1. Ba3In2Sn4 [C2/m]: ML-r²SCAN unscreened Drude plasma energy 1.51 eV
2. K3AmMgBF12 [C2/c]: ML-r²SCAN shifted to the HSE06 gap RI (long-wavelength limit) 1.442
3. EuTa4B [P-62c]: ML-r²SCAN imaginary dielectric function ε2(633 nm) 20.4
4. Ca2MnRh2 [Immm]: ML-r²SCAN vibrational Helmholtz free energy at 1000 K -423 meV per atom
5. Pt2Cr4Au3 [P-1]: ML-r²SCAN absorption cross section per unit volume of a small sphere in water from 700 to 1350 nm 4.26 μm²/μm³
6. La2Pd4GeZr3 [P-4m2]: ML-r²SCAN CIELAB lightness L* 75.7
7. ZnAu2F8 [P21/c], aluminum on the zinc site, in the growth limit that most favours this defect: ML-r²SCAN with HSE06 band edges (remark: further charges may be stable) energy of formation for net charge -1 with the electron chemical potential at the VBM 5.12 eV
8. TeAs3O10 [P-1]: ML-r²SCAN+U second-order elastic constant C13 31 GPa
9. Ag2(SeO3)2(SeO4) [Cmc21]: ML-r²SCAN+rVV10 and r²SCAN electron polaron coupling constant α 2.17
10. LiBiTe2 [R-3m]: ML-r²SCAN in-plane (ab) hole effective mass 0.53 mₑ
11. Y4MnIn2O10 [P-6]: ML-r²SCANh estimated E_gap with SO coupling 2.39 eV
12. Pt2Au6ZnIn [R-3]: ML-r²SCAN solar absorptance of an opaque sample 30.0 %
13. AlPoI [Pnma]: ML-r²SCAN+rVV10 shifted to the HSE06 gap refractive-index anisotropy at 589 nm 0.216
14. ZrSi2S7 [C2/m]: ML-r²SCAN+rVV10 transverse sound velocity 2.28 km/s
15. Ba10Ca6H13N3O30 [P-62m]: ML-r²SCAN minimum phonon thermal conductivity 0.97 W m-1 K-1
16. Cu2Ga2Te3Se [R3]: ML-HSE estimated smallest direct band-gap energy Eg,dir 1.35 eV
17. Cu2CdSiTeSe3 [Cm], germanium on the silicon site: ML-r²SCAN with HSE06 band edges (remark: further charges may be stable) (0/1-) acceptor level below the conduction band 0.01 eV
18. Sr3Mg4Au4 [Cmcm]: ML-r²SCAN estimated E_gap with SO coupling 0.00 eV
19. CaMnAgP [Cmcm]: ML-r²SCAN Re εr at 633 nm wavelength 4.8
20. K4ZnO3 [P-1]: ML-r²SCAN hole density-of-states effective mass 15.7 mₑ
21. Be3AlO4F [I4/mcm]: ML-r²SCAN longitudinal speed of sound 10.20 km/s
22. BiBCr2S6 [P21/m]: ML-r²SCAN vibrational Helmholtz free energy at 200 K 35.2 meV per atom
23. Rb2SeF8 [C2/m]: ML-r²SCAN shifted to the HSE06 gap direct-transition absorption onset at α = 1 × 10⁴ cm⁻¹ 5.55 eV
24. K2SO3 [Pban]: ML-r²SCAN+rVV10 estimated minimum direct band gap with spin-orbit coupling 5.25 eV